Estimated by a model fitted to DFT

orthorhombic Zr2Se(010) grown on hexagonal Sr(10-10) | ML-estimated r2SCAN+rVV10 | work of separation 1.51 J/m²
cubic InSb(111)A grown on hexagonal BaAgSb(11-20) | ML-estimated r2SCAN+rVV10 | work of separation 0.94 J/m²
Pm-3m Ni3Si(100) on P63/mmc Zn(0001) | ML-estimated r2SCAN+rVV10 | work of separation 3.73 J/m²
anatase-type TiO2(001)/Ir(111) interface | ML-estimated r2SCAN+rVV10 (remark: this method failed a lab check: a work of adhesion's change between two substrates) | work of separation 1.34 J/m²
tetragonal SrMoO4(001) grown on cubic YN(100) | ML-estimated r2SCAN+rVV10 | work of separation 0.72 J/m²
TiSi2(010) [Fddd] grown on orthorhombic KO(111) | ML-estimated r2SCAN+rVV10 (remark: this method failed a lab check: work of separation) | work of separation 0.93 J/m²
hexagonal NiAs(10-10) grown on hexagonal Ru7B3(0001) | ML-estimated r2SCAN+rVV10 | work of separation 3.3 J/m²
AlB2-type ThNi2(0001) grown on cubic ScPt3(111) | ML-estimated r2SCAN+rVV10 | work of separation 3.79 J/m²